Estimates from a network trained on simulations for possibly hypothetical materials (not first-principles results)

formula  symmetry  functional  absorption coefficient at 589 nm from direct transitions [per μm]
AsCs₂RbS₄  C2/m  ML-r2SCAN+rVV10 shifted to the HSE06 gap  0.0
Cl₂Hg₃S₂  I2₁3  ML-r2SCAN+rVV10 shifted to the HSE06 gap  0.0
Ag₂MgS₂  R3̄m  ML-r2SCAN shifted to the HSE06 gap  1.9
CrO₄Pd  R3̄m  ML-r2SCAN shifted to the HSE06 gap  0.0
Rb2VCuW2F16  P1  ML-r2SCAN+U shifted to the HSE06 gap  0.1
CaF₆Ir  Fm3̄m  ML-r2SCAN shifted to the HSE06 gap  0.0
HSe₂Ta  R3m  ML-r2SCAN+rVV10 shifted to the HSE06 gap  0.0
Al₄BaO₁₂W₃  C2  ML-r2SCAN+U shifted to the HSE06 gap  1.3